| Formula | Space group | System | Functional | Remark | Result |
|---|---|---|---|---|---|
| Pd5In3 on ZnO(10-10) | - | - | ML-DFT (r2SCAN) | - | interface energy E_int 1.14 J/m2 |
| Mg₂SnGeAs₄ | I-4 | - | ML-r2SCAN and r2SCAN+rVV10 | - | static dielectric constant κ 12.0 |
| Sc₄Bi₃Te (201) | Cmmm | - | ML-BEEF-vdW, on RPBE's structures | - | BEEF-vdW oxygen adsorption energy E_ads -0.92 eV |
| P₃Mo₂O₁₂ (100) | Pbcn | - | ML-RPBE | - | DFT-RPBE CO adsorption energy -0.69 eV |
| ZnGa₂As₂S | Cc | - | ML-HSE06 with spin-orbit coupling where it matters, averaged at 300 K, over all directions | - | HSE06 mean hole effective mass mh* 0.39 m_0 |
| Ti-terminated lead titanate (100) (tetragonal perovskite type) covered by chromium(110) | - | - | ML-r2SCAN+rVV10 with HSE06 band edges | - | n-type barrier height 0.23 eV |
| Fm-3m sodium chloride (100) on top of Fm-3m calcium selenide (100) | - | - | ML-r2SCAN+rVV10 | this method failed a lab check | work of interfacial separation 0.45 J/m2 |
| Sc₃AlGe₆Pt₂ | I4/mmm | interchange of one Ge atom and one Al atom, charge: 0 | ML-DFT (r2SCAN) | - | energy required to interchange two atoms on nearby lattice sites 0.47 eV |
| Pm-3m CsHgF₃(110) on top of P2₁/c xenon tetrafluoride (100) | - | - | ML-r2SCAN+rVV10 | this method failed a lab check | work of interfacial separation 0.49 J/m2 |
| Pb₅GeTi₄O₁₅ | Cmm2 | Bi_Pb center, at the chemical potential limit most favorable to the defect | ML-r2SCAN with HSE06 band edges | further charges may be stable | ΔHf (EF = E_VBM + Eg/2) -0.12 eV |
| amorphous Ge₂₀In₂₈Ag₂₆S₂₆ | - | - | ML-DFT (r2SCAN) | a learned potential made the glass | εs 26.6 |
| tetragonal DyNbO₄ | - | Hfᵢ center | an ML model of the study of a defect (r2SCAN, against HSE06's band edges) | further charges may be stable | ΔEf of the defect at midgap under optimal growth conditions for its formation 1.03 eV |